monoclinic K5AuBr4 (C2/m, #12), neutral Va_{Br}, Br-rich regime by ML-r2SCAN+rVV10 => formation energy 4.21 eV
tetragonal Sr3Ti2O7 (I4/mmm, #139), Rh_{Ti} by an ML model of the study of a defect (r2SCAN, against HSE06's band edges) (remark: further charges may be stable) => defect's formation energy in mid-gap, under the growth that favours it -0.13 eV